Within ML-r2SCAN meta-GGA, SrMg3Zn8 (space group #156) is found to have a permittivity at 633 nm (ε1) of -20.0. Within ML-r²SCAN+rVV10, the CuAl(001) [C2/m]/ZnSnF6(01-12) [R-3] interface, lattice match 2 is found to have an interface dipole of -1.66 eV.